Learned estimates of DFT results.

[ML-r2SCAN+rVV10] 1L MoSi2N4 in contact with ruthenium dioxide (110): work per unit area to rigidly separate the interface = 0.39 J m-2
[ML-r2SCAN+rVV10] 1L zirconium nitride chloride in contact with PdBi2: work per unit area to rigidly separate the interface = 0.29 J m-2
[ML-r2SCAN+rVV10] 1L palladium diselenide in contact with aluminum(100): work per unit area to rigidly separate the interface = 3.68 J m-2
[ML-r2SCAN+rVV10] 1L bismuth oxychloride in contact with rhenium(10-10): work per unit area to rigidly separate the interface = 0.64 J m-2